Learned estimates of DFT results for known or invented materials.

At the ML-r2SCAN with HSE06 band edges level, fluorine substituting for selenium in trigonal Mg2SeO (P3m1, trigonal) (optimal growth conditions for forming the defect) (remark: further charges may be stable) shows a formation energy with Fermi level in mid gap of 0.22 eV.
At the ML model of the study of a defect (r2SCAN+rVV10, against HSE06's band edges) level, a sulfur-site vacancy in hexagonal YZrAsS5 (P63mc, hexagonal) (remark: further charges may be stable) shows a defect's formation energy in mid-gap, under the growth that favours it of 1.70 eV.
At the ML-r2SCAN with HSE06 band edges level, fluorine substituting for oxygen in monoclinic Sr2V2O7 (C2/m, monoclinic) (optimal growth conditions for forming the defect) (remark: further charges may be stable) shows a formation energy with Fermi level in mid gap of 0.39 eV.
At the ML-r2SCAN+rVV10 with HSE06 band edges level, a cadmium-site vacancy in tetragonal MgCdSn2N4 (I-4, tetragonal) (optimal growth conditions for forming the defect) (remark: further charges may be stable) shows a formation energy with Fermi level in mid gap of 4.54 eV.
At the ML-r2SCAN+rVV10 with HSE06 band edges level, selenium substituting for bromine in orthorhombic CsNb4Br11 (Pmma, orthorhombic) (optimal growth conditions for forming the defect) (remark: further charges may be stable) shows a formation energy with Fermi level in mid gap of 0.33 eV.
At the ML model of the study of a defect (r2SCAN, against HSE06's band edges) level, Al on Si's site in Si19Te8 (R3c) (remark: further charges may be stable) shows a defect's formation energy in mid-gap, under the growth that favours it of 0.65 eV.
At the ML-r2SCAN with HSE06 band edges level, antisite lanthanum on the gallium sublattice in rhombohedral LaGaO3 (R-3c, rhombohedral) (optimal growth conditions for forming the defect) (remark: further charges may be stable) shows a formation energy with Fermi level in mid gap of 4.40 eV.
According to ML-r2SCAN with HSE06 band edges, an arsenic-site vacancy in rhombohedral Au6Zn3As4S12 (R3, rhombohedral) (optimal growth conditions for forming the defect) (remark: further charges may be stable) has a formation energy with Fermi level in mid gap of 1.34 eV.
According to ML-r2SCAN+rVV10 with HSE06 band edges, oxygen substituting for sulfur in orthorhombic HfSnS3 (Pnma, orthorhombic) (optimal growth conditions for forming the defect) (remark: further charges may be stable) has a formation energy with Fermi level in mid gap of 0.56 eV.
According to ML-r2SCAN with HSE06 band edges, magnesium substituting for aluminum in tetragonal ordered AlAs0.5P0.5 (P-4m2, tetragonal) (optimal growth conditions for forming the defect) (remark: further charges may be stable) has a formation energy with Fermi level in mid gap of 0.79 eV.
At the ML model of the study of a defect (r2SCAN, against HSE06's band edges) level, antimony substituting for zirconium in tetragonal ZrO2 (P42/mnm, tetragonal) (remark: further charges may be stable) shows a defect's formation energy in mid-gap, under the growth that favours it of -0.03 eV.
At the ML-r2SCAN with HSE06 band edges level, K on Ba's site in BaSi4O9 (P321) (in the growth that favours it most) (remark: further charges may be stable) shows a formation energy with Fermi level in mid gap of -0.31 eV.
According to an ML model of the study of a defect (r2SCAN, against HSE06's band edges), sodium substituting for arsenic in monoclinic TlCuAsO4 (C2/c, monoclinic) (remark: further charges may be stable) has a defect's formation energy in mid-gap, under the growth that favours it of 4.07 eV.
According to ML-r2SCAN with HSE06 band edges, interstitial bromine in monoclinic CaAgScS3 (P21/m, monoclinic) (optimal growth conditions for forming the defect) (remark: further charges may be stable) has a formation energy with Fermi level in mid gap of 2.83 eV.
According to ML-r2SCAN with HSE06 band edges, In on Si's site in Ge2SiO6 (C2/c) (in the growth that favours it most) (remark: further charges may be stable) has a formation energy with Fermi level in mid gap of 2.25 eV.
At the ML-r2SCAN with HSE06 band edges level, interstitial Hg in TlAgMgHgS4 (I-4) (in the growth that favours it most) (remark: further charges may be stable) shows a formation energy with Fermi level in mid gap of 1.03 eV.
According to ML-r2SCAN with HSE06 band edges, an antimony-site vacancy in triclinic SbB3S6 (P-1, triclinic) (optimal growth conditions for forming the defect) (remark: further charges may be stable) has a formation energy with Fermi level in mid gap of 1.00 eV.
At the ML-r2SCAN with HSE06 band edges level, an oxygen-site vacancy in triclinic K2BaCaO4 (P-1, triclinic) (optimal growth conditions for forming the defect) (remark: further charges may be stable) shows a formation energy with Fermi level in mid gap of 0.44 eV.
According to ML-r2SCAN+rVV10 with HSE06 band edges, C on Sb's site in Ga2SbAs (I-42d) (in the growth that favours it most) (remark: further charges may be stable) has a formation energy with Fermi level in mid gap of 1.68 eV.
According to ML-r2SCAN+rVV10 with HSE06 band edges, Zn on Ga's site in AgGaSe2 (I-42d) (in the growth that favours it most) (remark: further charges may be stable) has a formation energy with Fermi level in mid gap of 0.17 eV.
According to ML-r2SCAN+rVV10 with HSE06 band edges, sodium substituting for potassium in orthorhombic KLiTe (Pnma, orthorhombic) (optimal growth conditions for forming the defect) (remark: further charges may be stable) has a formation energy with Fermi level in mid gap of 0.11 eV.
According to ML-r2SCAN with HSE06 band edges, a sodium-site vacancy in monoclinic Na2BeSi5O12 (P2/c, monoclinic) (optimal growth conditions for forming the defect) (remark: further charges may be stable) has a formation energy with Fermi level in mid gap of -0.14 eV.
According to ML-r2SCAN with HSE06 band edges, an oxygen-site vacancy in monoclinic Cs5HoMo4O16 (C2/c, monoclinic) (optimal growth conditions for forming the defect) (remark: further charges may be stable) has a formation energy with Fermi level in mid gap of 0.15 eV.
According to ML-r2SCAN+rVV10 with HSE06 band edges, fluorine substituting for tellurium in tetragonal MgCd2ZnTe4 (I-4, tetragonal) (optimal growth conditions for forming the defect) (remark: further charges may be stable) has a formation energy with Fermi level in mid gap of 2.02 eV.